| Compound | Space group | Case | Theory | Result |
|---|---|---|---|---|
| Ba3GeSn2O9 | C2/c, #15 | - | ML-HSE06 hybrid DFT | birefringence 0.024 |
| Y3PtAg2Al3 | P-62m | - | ML-r2SCAN meta-GGA | lowest plasmon 13.4 eV |
| praseodymium oxyselenide | I4/mmm, #139 | T = 300 K | ML-r2SCAN meta-GGA | lattice thermal diffusivity 4.5 mm²/s |
| Mg5Ga | Amm2, #38 | - | ML-r2SCAN meta-GGA | interband ε2 (5 eV) 0.731 |
| Li2Ba2Zn15 | R3, #146 | - | ML-r²SCAN+rVV10 | reflectance (650 nm) 67.1 % |
| Mg7Pt3 | Pnma, #62 | - | ML-r2SCAN meta-GGA | absorption of a small sphere in water (700 to 1350 nm) 3.18 μm²/μm³ |
| MgAg3 | R-3m | - | ML-r2SCAN meta-GGA | Debye temperature 237 K |
| LaSbS3 | P21/m, #11 | - | ML-r²SCAN + SOC | valence spin splitting coefficient α 0.0000 eV Å |